| formula | symmetry | method | result |
|---|---|---|---|
| Y2ZnPtO6 | P21/c | ML-DFT-r2SCAN | phonon free energy at 100 K 60.1 meV atom⁻¹ |
| orthorhombic SrMnC2 | No. 38 | ML-DFT-r2SCAN | Debye temperature θD 467 K |
| tetragonal PdPtAu6 | No. 123 | ML-DFT-r2SCAN | solar absorptance of an opaque sample 32.7 % |
| hexagonal ScNiBGa | No. 187 | ML-DFT-r2SCAN | interconnect figure of merit ρλ 13.1 ×10⁻¹⁶ Ω m² |
| tetragonal RaNiF4 | No. 140 | ML-r2SCAN+U | spacing between the uppermost valence band and the next one of like spin 0.005 eV |
| trigonal tantalum hemicarbide (0001)/cubic Pd3Sn (111) interface | - | ML-r2SCAN+rVV10 | contact potential difference (CPD) 0.30 eV |
| orthorhombic ScCd2Al4 | No. 62 | ML-DFT-r2SCAN | −Re(ε)/Im(ε) at a wavelength of 633 nm 0.29 |
| hexagonal Hf3Co2Cu4 | No. 189 | ML-DFT-r2SCAN | ε2^inter(1 eV) 39.3 |